Rough figures, taken from calculations and perturbed at random

According to approximate HSE06, a nearest-neighbor pair of tantalum substituting for hafnium and silicon substituting for hafnium in ferroelectric orthorhombic HfO2 (remark: some electrons of Si_Hf–Ta_Hf(-6) may be the host's own; Si_Hf–Ta_Hf(-6) may not be converged; the host may rearrange around Si_Hf–Ta_Hf(-6); some electrons of Ta_Hf(-4) may be the host's own) has a defect-pair binding energy for Si_Hf(-2) + Ta_Hf(-4) → Si_Hf–Ta_Hf(-6) of -0.47 eV.
At the approximate HSE06 level, N on Si's site next to interstitial C in diamond cubic Si shows a binding energy (positive if they attract) (Fermi level at mid-gap) of 3.36 eV.
At the approximate HSE06 level, In on the Ga sublattice and a single P atom replacing N on neighbouring sites in wurtzite GaN shows a complex binding energy, In_Ga(0) + P_N(+1) → In_Ga–P_N(+1) of 0.02 eV.
At the approximate HSE06 level, a Ge atom occupying a Ga site beside Be at a Ga site in β-Ga2O3 shows a binding energy (positive if they attract) (Be_Ga(0) + Ge_Ga(+1) → Be_Ga–Ge_Ga(+1)) of 0.07 eV.
At the approximate HSE06 level, substitutional Ga on the Zr sublattice next to Ga on the Zr site in monoclinic ZrO2 (P21/c) shows a binding energy of the neutral pair of 1.69 eV.
At the approximate HSE06 level, a complex of C in place of one O atom and substitutional Mg on the Si sublattice in α-quartz SiO2 (P3221) (remark: C_O–Mg_Si(+1) may not be converged) shows a binding energy (positive if they attract) (C_O(+2) + Mg_Si(-1) → C_O–Mg_Si(+1)) of 8.19 eV.
According to approximate HSE06, Ge occupying one Y site with a single Zr atom replacing Y as its nearest neighbour in cubic Y2O3 (Ia-3) has a binding energy for Ge_Y(-1) + Zr_Y(+1) → Ge_Y–Zr_Y(0) of 0.35 eV.
At the approximate HSE06 level, the Ga_Sb-V_Sb complex in zinc-blende GaSb (F-43m) (remark: Ga_Sb–v_Sb(0) may not be converged; Ga_Sb–v_Sb can rearrange into a lower defect; Ga_Sb(-1) may not be converged; v_Sb can rearrange into a lower defect) shows a binding energy associated with Ga_Sb(-1) + v_Sb(+1) → Ga_Sb–v_Sb(0) of 0.87 eV.
According to approximate HSE06, F on O's site next to Ti on Al's site in α-Al2O3 has a binding energy associated with F_O(-1) + Ti_Al(-1) → F_O–Ti_Al(-2) of 1.09 eV.
At the approximate HSE06 level, a nearest-neighbor pair of N on the O site and Al substituting for Zr in HfZrO4 (Pc) (an ordered alloy) shows a pair binding energy at total charge -2 of -0.12 eV.
According to approximate HSE06, the As_Si-V_C complex in 4H-SiC (P63mc) has a fixed-charge binding energy for As_Si(+1) + v_C(+1) → As_Si–v_C(+2) of 0.51 eV.